Estimates for ideal, clean interfaces

- Al(111) on Nb2O5(111) (B-type pentoxide structure): estimated r2SCAN+rVV10 (remark: this method failed a lab check: a work of adhesion's change between two substrates) interfacial work of separation 1.1 J/m²
- zinc blende-type SiC(110)–Sn(100) interface: estimated r2SCAN+rVV10 (remark: this method failed its lab check) interfacial work of separation 1.83 J/m²
- Cmcm CrB(111) on Cmcm ZrTe5(010): estimated r2SCAN+rVV10 interfacial work of separation 0.74 J/m²
- TiRu(100) [Pm-3m]/HoAs(100) [Fm-3m] junction: estimated r2SCAN+rVV10 interfacial work of separation 2.6 J/m²
- Na2Te(111) [Fm-3m]/B6As(0001) [R-3m] junction: estimated r2SCAN+rVV10 interfacial work of separation 0.72 J/m²
- Cu3Au(111) on Ta2C(01−11) (anti-CdI2 structure): estimated r2SCAN+rVV10 (remark: this method has passed no lab check, and failed one on pairs that react) interfacial work of separation 3.13 J/m²
- TiO2(112) [I4_1/amd]/KMgF3(100) [Pm-3m] junction: estimated r2SCAN+rVV10 interfacial work of separation 0.71 J/m²
- Pm-3m TbZn(111) on Pm-3m TmAu(100): estimated r2SCAN+rVV10 interfacial work of separation 2.67 J/m²
- Ta(100) [Im-3m]/Ni3Sn4(100) [C2/m] junction: estimated r2SCAN+rVV10 interfacial work of separation 4.11 J/m²
- TaRu(110) [P4/mmm]/GeO2(100) [P4_2/mnm] junction: estimated r2SCAN+rVV10 (remark: this method failed a lab check: work of separation) interfacial work of separation 3.36 J/m²
- P21/m Pt6Si5(001) on Fd-3m Bi2Ir2O7(111): estimated r2SCAN+rVV10 interfacial work of separation 2.82 J/m²
- Pm-3n V3Sb(111) on R-3m RbDyS2(0001): estimated r2SCAN+rVV10 (remark: this method failed a lab check: work of separation) interfacial work of separation 0.37 J/m²
- Mg(0001) [P6_3/mmc]/Fe4N(100) [Pm-3m] junction: estimated r2SCAN+rVV10 interfacial work of separation 2.48 J/m²
- HgIn(10-14) [R-3m]/Ba2ZnO3(001) [C2/c] junction: estimated r2SCAN+rVV10 (remark: this method failed a lab check: work of separation) interfacial work of separation 0.91 J/m²
- InSe(0001) [R3m]/BaTe(100) [Fm-3m] junction: estimated r2SCAN+rVV10 interfacial work of separation 0.27 J/m²
- NbPd3(112) [I4/mmm]/SnSe(100) [Pnma] junction: estimated r2SCAN+rVV10 (remark: this method failed a lab check: work of separation) interfacial work of separation 1.56 J/m²
- Mo2N(001) [I4_1/amd]/Ca4Al6O13(100) [I-43m] junction: estimated r2SCAN+rVV10 (remark: this method failed a lab check: work of separation) interfacial work of separation 1.95 J/m²
- bixbyite-type In2O3(110)–Tl(0001) interface: estimated r2SCAN+rVV10 (remark: this method failed a lab check: a work of adhesion's change between two substrates) interfacial work of separation 1.01 J/m²
- PtTe(0001) [R-3m]/YSi(001) [Cmcm] junction: estimated r2SCAN+rVV10 interfacial work of separation 1.13 J/m²
- R-3m CaCN2(01-12) on P-62m NaO(10-10): estimated r2SCAN+rVV10 interfacial work of separation 0.77 J/m²
- Sr-terminated SrZrO3(101)–Co(0001) interface: estimated r2SCAN+rVV10 (remark: this method failed a lab check: a work of adhesion's change between two substrates) interfacial work of separation 1.38 J/m²
- P63/mmc Zr(10-10) on F-43m BAs(110): estimated r2SCAN+rVV10 (remark: this method failed a lab check: work of separation) interfacial work of separation 2.93 J/m²
- LaGa2(10-12) [P6/mmm]/V(110) [Im-3m] junction: estimated r2SCAN+rVV10 interfacial work of separation 3.18 J/m²
- NaF(110)–Nb(110) interface: estimated r2SCAN+rVV10 (remark: this method failed a lab check: a work of adhesion's change between two substrates) interfacial work of separation 0.9 J/m²